formula, space group, system, theory, lattice thermal conductivity κ_pure of isotopically pure material [W/(m·K)]
monoclinic CsErP2O7, P2_1/c, evaluated at temperature T = 300 K, ML-DFT-r2SCAN, 0.84